Within ML-r2SCAN, tetragonal Nb2NiPd (space group #123) is found to have a plasma energy of 6.25 eV.

monoclinic Ba3Sc2Ge4 (space group #12) was studied in ML-r2SCAN, where its plasma energy equals 1.25 eV.